Estimates, from a fitted model

Columns: ML-estimated bulk modulus [gigapascals]; ML-estimated enthalpy of formation ΔH_f [eV/atom]; ML-estimated Debye temperature θ_D [K]
Cl3K 11.1 -1.1 175
Zr3TaFe8 168 -0.23 411
Cr7Sb3 90 -0.05 321
YbRu2 171 -0.26 225
K4Mg3Te2H6S12 17.9 -0.78 219
Na2TeO2 35.2 -1.5 282
LiFeSi2Se6 (space group C2/c) 35.0 -0.69 216
In0.4312Al0.1078Nb3Te4 72 -0.53 212